Surrogate-model predictions for materials that may not exist:

Calculations on AgBO(SeO4) (C2/c) with ML-DFT (r2SCAN) yield an elastic tensor component C33 of 155 GPa.

With ML-DFT (r2SCAN), we obtain for LaZn3Al2 (Cmmm) an elastic tensor component C33 of 140 GPa.